Machine-learning estimates, not calculations

Crystal & Theory & Remark & Work of separation [J/m²] \\
\hline
Pnma CoB(110) on Fm-3m NbC(100) & ML-estimated r2SCAN+rVV10 & - & 2.93 \\
Zr3Te(110) grown on RbGeI3(100) & ML-estimated r2SCAN+rVV10 & this method failed a lab check: work of separation & 1.84 \\
Im-3m K(110) on P6/mmm BaAg5(0001) & ML-estimated r2SCAN+rVV10 & - & 0.94 \\
Fe(110) grown on NiTe2(0001) & ML-estimated r2SCAN+rVV10 & - & 2.19 \\
LaBi(100) grown on SrCN2(01-12) & ML-estimated r2SCAN+rVV10 & this method failed a lab check: work of separation & 0.64 \\
Pnnm CrB4(101) on Pm-3m TbMg(100) & ML-estimated r2SCAN+rVV10 & - & 3.71 \\
Im-3m Na(100) on R-3m MoB2(01-12) & ML-estimated r2SCAN+rVV10 & - & 1.57 \\
LaN(100) grown on RbMnF3(100) & ML-estimated r2SCAN+rVV10 & - & 1.47 \\
P6/mmm CoSn(20-21) on Pnma Sr2Ge(100) & ML-estimated r2SCAN+rVV10 & this method failed a lab check: work of separation & 1.3 \\
PtCoO2(0001) grown on RhSi(100) & ML-estimated r2SCAN+rVV10 & - & 4.87 \\
PdCu3(100) grown on CaWO4(001) & ML-estimated r2SCAN+rVV10 & this method failed a lab check: work of separation & 0.86 \\
Hf5Al3N(10-10) grown on Mo3Ge(110) & ML-estimated r2SCAN+rVV10 & - & 4.34 \\
TaB2(0001) grown on ZrSi2(010) & ML-estimated r2SCAN+rVV10 & - & 5.35 \\
TaSe3(10-1) grown on hexagonal MoTe2(0001) & ML-estimated r2SCAN+rVV10 & this method failed a lab check: work of separation & 0.25 \\
Y2BiO2(103) grown on DyH2(110) & ML-estimated r2SCAN+rVV10 & - & 1.18 \\
LuNbO4(110) grown on LiCl(100) & ML-estimated r2SCAN+rVV10 & - & 0.65 \\
R32 Ni3Se2(01-12) on Im-3m Cs(100) & ML-estimated r2SCAN+rVV10 & - & 1.43 \\
GdSb(100) grown on Mg2Si(110) & ML-estimated r2SCAN+rVV10 & this method failed a lab check: work of separation & 1.23 \\
tetragonal MoO2(100) grown on Pd2Si(11-21) & ML-estimated r2SCAN+rVV10 & - & 1.5 \\
PdHg(111) grown on Nb5Si3(101) & ML-estimated r2SCAN+rVV10 & - & 3.34 \\
RbSmS2(0001) grown on BaAgSb(0001) & ML-estimated r2SCAN+rVV10 & - & 0.87 \\
interface between RuAl(110) and Mo2B(101) (CuAl2 type) & ML-estimated r2SCAN+rVV10 & this method has passed no lab check, and failed one on pairs that react & 4.62 \\
Ta5N6(10-10) grown on NiGe(011) & ML-estimated r2SCAN+rVV10 & - & 2.71 \\
WC(10-10) grown on AgAlS2(101) & ML-estimated r2SCAN+rVV10 & this method failed a lab check: work of separation & 1.52 \\